These calculated values have been blurred a little, so none is exact

Calculations on the F$_{O}$-Al$_{Hf}$ associate in monoclinic ZrHfO$_4$ (Pc) (long-range-ordered alloy) with approximate DFT-HSE06 yield a binding energy for neutral defects (energy cost of separating the pair) of 5.2 eV.
With approximate DFT-HSE06, we obtain for C on O's site next to W on Hf's site in monoclinic HfO2 (P21/c) (remark: the host may rearrange around C_O–W_Hf(+7); C_O–W_Hf(+7) may not be converged; C_O–W_Hf can rearrange into a lower defect) a binding energy for C$_{O}^{•••••}$ + W$_{Hf}^{••}$ ⇌ (C$_{O}$–W$_{Hf}$)$^{•••••••}$ (energy cost of separating the pair) of -0.89 eV.